compound & theory & remark & hole barrier from the first layer into the second [eV] \\
\hline
junction between InAs$_{0.5625}$P$_{0.4375}$ and Al$_{0.1875}$Ga$_{0.8125}$P$_{0.5}$Sb$_{0.5}$ grown on GaSb(001) & ML-HSE06+SOC & this method failed a lab check & -0.4 \\
junction between In$_{0.8125}$Ga$_{0.1875}$As$_{0.1875}$P$_{0.8125}$ and AlAs grown on InP(110) & ML-HSE06+SOC & this method failed a lab check & 0.1 \\
junction between Ge and Si$_{0.9375}$Sn$_{0.0625}$ grown on Si$_{0.71875}$Ge$_{0.28125}$(001) & ML-HSE06+SOC & this method failed a lab check & 0.8 \\
junction between In$_{0.1875}$Al$_{0.0625}$Ga$_{0.75}$As and GaP grown on GaAs(001) & ML-HSE06+SOC & this method failed a lab check & 0.3 \\
junction between Al$_{0.0625}$Ga$_{0.9375}$Sb and InAs grown on Al$_{0.5625}$Ga$_{0.4375}$Sb(001) & ML-HSE06+SOC & this method failed a lab check & 0.5 \\
junction between Zn$_{0.25}$Cd$_{0.75}$Se and Cd$_{0.1875}$Mg$_{0.8125}$Se grown on Zn$_{0.125}$Cd$_{0.875}$Se(001) & ML-HSE06+SOC & this method failed a lab check & 0.6 \\
junction between Zn$_{0.0625}$Cd$_{0.9375}$Te and ZnTe grown on InSb(110) & ML-HSE06+SOC & this method failed a lab check & -0.2 \\
junction between Zn$_{0.1875}$Cd$_{0.8125}$Se and Zn$_{0.0625}$Cd$_{0.9375}$Se grown on InP(001) & ML-HSE06+SOC & this method failed a lab check & 0.0 \\
In0.1875Al0.0625Ga0.75As/In0.3125Al0.6875As0.125P0.875 on In0.625Al0.375P(001) & ML-HSE06+SOC & this method failed a lab check & 0.7 \\
junction between In$_{0.1875}$Ga$_{0.8125}$N and GaN grown on AlN(10−10) & ML-HSE06+SOC & this method failed a lab check & 0.3 \\
GaAs0.875P0.125/Hg0.0625Zn0.9375Se0.9375Te0.0625 on Ge(110) & ML-HSE06+SOC & this method failed a lab check & 0.6 \\
junction between In$_{0.1875}$Ga$_{0.8125}$N and Al$_{0.625}$Ga$_{0.375}$N grown on Al$_{0.5}$Ga$_{0.5}$N(0001) & ML-HSE06+SOC & this method failed a lab check & 0.8 \\
junction between Zn$_{0.375}$Cd$_{0.625}$Se and In$_{0.5}$Al$_{0.1875}$Ga$_{0.3125}$As grown on InP(001) & ML-HSE06+SOC & this method failed a lab check & -0.7 \\
junction between In$_{0.375}$Al$_{0.5625}$Ga$_{0.0625}$As and In$_{0.6875}$Ga$_{0.3125}$As grown on InP(001) & ML-HSE06+SOC & this method failed a lab check & -0.3 \\
junction between In$_{0.5}$Al$_{0.3125}$Ga$_{0.1875}$As and MgSe$_{0.875}$Te$_{0.125}$ grown on GaSb(110) & ML-HSE06+SOC & this method failed a lab check & 1.4 \\
In0.5625Al0.4375As0.25P0.75/GaP0.875Sb0.125 on GaP(001) & ML-HSE06+SOC & this method failed a lab check & -0.3 \\